Neural-network predictions for real and hypothetical materials:

ML-r2SCAN run on intermetallic Ca₂Pt₃AgGa₄ [P4̄m2] finished: transverse acoustic velocity = 1.5 km s⁻¹
ML-r2SCAN+U run on V2S5 [I-4] finished: transverse acoustic velocity = 2.2 km s⁻¹
ML-r2SCAN run on HfPSbZr [P6₃mc] finished: transverse acoustic velocity = 3.0 km s⁻¹
ML-r2SCAN run on intermetallic LaZn₇ [P4/mmm] finished: transverse acoustic velocity = 2.2 km s⁻¹
ML-r2SCAN run on intermetallic ScFeMg [P6₃/mmc] finished: transverse acoustic velocity = 2.9 km s⁻¹
ML-r2SCAN+rVV10 run on C₁₀H₉W₂N₃O₈ [P1̄] finished: transverse acoustic velocity = 1.8 km s⁻¹
ML-r2SCAN+rVV10 run on YSe₂ (yttrium diselenide) [P6̄2c] finished: transverse acoustic velocity = 2.6 km s⁻¹
ML-r2SCAN run on intermetallic YAlRu₂ [P4/mmm] finished: transverse acoustic velocity = 2.8 km s⁻¹
ML-r2SCAN+U run on calcium cobalt titanium oxide CaCoTi₂O₆ [C2/c] finished: transverse acoustic velocity = 3.5 km s⁻¹
ML-r2SCAN run on Zr2TiIr2 [Immm] finished: transverse acoustic velocity = 2.1 km s⁻¹
ML-r2SCAN run on intermetallic LaNiRhZn [Pmma] finished: transverse acoustic velocity = 1.9 km s⁻¹
ML-r2SCAN run on Nd₂O₅Se₂Ti₂ [C2/c] finished: transverse acoustic velocity = 2.9 km s⁻¹
ML-r2SCAN run on intermetallic Y₃AlGa₄ [P4/mmm] finished: transverse acoustic velocity = 2.6 km s⁻¹
ML-r2SCAN run on scandium silver carbide ScAgC [P6̄2m] finished: transverse acoustic velocity = 3.4 km s⁻¹
ML-r2SCAN run on AlI₄KO₁₂ [P1] finished: transverse acoustic velocity = 2.2 km s⁻¹
ML-r2SCAN run on BaAu4In6 [P-6m2] finished: transverse acoustic velocity = 1.5 km s⁻¹
ML-r2SCAN run on nickel aluminum silicide NiAlSi₂ [Cmcm] finished: transverse acoustic velocity = 3.9 km s⁻¹
ML-r2SCAN run on Ac3Sc2Ag [P4/mmm] finished: transverse acoustic velocity = 1.7 km s⁻¹
ML-r2SCAN run on intermetallic Sc₂Au₃Al [Cmmm] finished: transverse acoustic velocity = 1.8 km s⁻¹
ML-r2SCAN+rVV10 run on P₂S₃ (diphosphorus trisulfide) [R3̄m] finished: transverse acoustic velocity = 3.3 km s⁻¹
ML-r2SCAN run on lanthanum tin carbide La₄Sn₂C [I4/mmm] finished: transverse acoustic velocity = 2.3 km s⁻¹
ML-r2SCAN run on zirconium palladium magnesium antimonide Zr₁₀PdMgSb₄ [I422] finished: transverse acoustic velocity = 2.7 km s⁻¹
ML-r2SCAN+U run on magnesium iron vanadium oxide MgFeV₄O₁₂ [C2] finished: transverse acoustic velocity = 3.0 km s⁻¹
ML-r2SCAN run on intermetallic YGa₂Au₄ [I4/mmm] finished: transverse acoustic velocity = 1.4 km s⁻¹